These calculated values have been blurred a little, so none is exact

{"formula": "monoclinic ZrO2", "sg": "P21/c", "case": "Ga on Zr's site next to Mg on Zr's site", "xc": "approximate HSE06", "remark": "the host may rearrange around Ga_Zr–Mg_Zr(0)", "association energy for (Ga_Zr-Mg_Zr)^{0} formed from Ga_Zr^{0} + Mg_Zr^{0} (> 0 is attractive) [eV]": 1.12}
{"formula": "wurtzite GaN", "sg": "P63mc", "case": "C on Ga's site next to Mn on Ga's site", "xc": "approximate HSE06", "association energy for neutral pair from neutral constituents (> 0 is attractive) [eV]": 2.66}